Machine-learning estimates, not calculations

Zr₅Te₄(110) deposited on ScPd₃(100) by ML-predicted r²SCAN+rVV10 -> work of separation W_sep 2 J m⁻²
PbSe(110) deposited on KCl(110) by ML-predicted r²SCAN+rVV10 -> work of separation W_sep 0.62 J m⁻²
ErSb(100) deposited on YCu₅(0001) by ML-predicted r²SCAN+rVV10 -> work of separation W_sep 1.99 J m⁻²
R-3m SnSb2Te4(0001) on Pmc21 AlGaN2(100) [wurtzite (11-20)] by ML-predicted r²SCAN+rVV10 -> work of separation W_sep 0.48 J m⁻²
Tl(0001) deposited on Na(111) by ML-predicted r²SCAN+rVV10 -> work of separation W_sep 0.72 J m⁻²
VRh₃(110) deposited on IrGe(001) by ML-predicted r²SCAN+rVV10 -> work of separation W_sep 3.9 J m⁻²
ScSb(100) deposited on Cs₂ZrCl₆(110) by ML-predicted r²SCAN+rVV10 (remark: this method failed a lab check: work of separation) -> work of separation W_sep 0.24 J m⁻²
R-3c LaAlO3(11-20) on P2/c InTaO4(110) by ML-predicted r²SCAN+rVV10 -> work of separation W_sep 2.12 J m⁻²
Au(110) deposited on Zr₃AlN(021) by ML-predicted r²SCAN+rVV10 -> work of separation W_sep 3.68 J m⁻²
C2 Ni5Ge3(100) on Fm-3m VN(100) by ML-predicted r²SCAN+rVV10 -> work of separation W_sep 2.43 J m⁻²
Mo₂N(101) deposited on LaP(100) by ML-predicted r²SCAN+rVV10 (remark: this method failed a lab check: work of separation) -> work of separation W_sep 3.11 J m⁻²
V(110) on PtSi(011) (MnP structure) by ML-predicted r²SCAN+rVV10 (remark: this method has passed no lab check, and failed one on pairs that react) -> work of separation W_sep 3.99 J m⁻²